Estimates for ideal, clean interfaces

According to surrogate r2SCAN+rVV10, a D03 Fe3Si(100)/monoclinic Ni3Sn4(100) stack has a work of separation of 3.8 J/m². At the surrogate r2SCAN+rVV10 level, a tetragonal TiGa3(101)/wurtzite-stannite Cu2HgSiS4(010) stack (remark: this method failed a lab check: work of separation) shows a work of separation of 1.1 J/m². According to surrogate r2SCAN+rVV10, a hexagonal PtSn(10-10)/L12 TmIn3(110) stack has a work of separation of 1.9 J/m². At the surrogate r2SCAN+rVV10 level, P63/mmc Be(0001) on P-3m1 TiTe2(0001) shows a work of separation of 0.4 J/m². At the surrogate r2SCAN+rVV10 level, a face-centered cubic Al(100)/rhombohedral NaTmS2(10-14) stack (remark: this method failed a lab check: work of separation) shows a work of separation of 0.9 J/m². At the surrogate r2SCAN+rVV10 level, a cubic Fe(110)/orthorhombic Ba3P4(110) stack (remark: this method failed a lab check: work of separation) shows a work of separation of 1.8 J/m². At the surrogate r2SCAN+rVV10 level, a CuAu-I-type MnPt(101)/palmierite-type Sr3V2O8(0001) stack (remark: this method failed a lab check: work of separation) shows a work of separation of 1 J/m². At the surrogate r2SCAN+rVV10 level, a CsCl-type HoRh(110)/B2 ThTe(111) stack shows a work of separation of 2.4 J/m². At the surrogate r2SCAN+rVV10 level, an orthorhombic Ni3B(010)/hexagonal K3Sb(0001) stack (remark: this method failed a lab check: work of separation) shows a work of separation of 1.2 J/m². At the surrogate r2SCAN+rVV10 level, a loellingite FeAs2(010)/orthorhombic Cu2ZnSiS4(110) stack shows a work of separation of 0.6 J/m². According to surrogate r2SCAN+rVV10, a bct In(101)/orthorhombic AgCuS(110) stack (remark: this method failed a lab check: work of separation) has a work of separation of 1 J/m². At the surrogate r2SCAN+rVV10 level, a hexagonal HfB2(11-20)/β-TeO3(01-12) stack (remark: this method failed a lab check: work of separation) shows a work of separation of 5.5 J/m².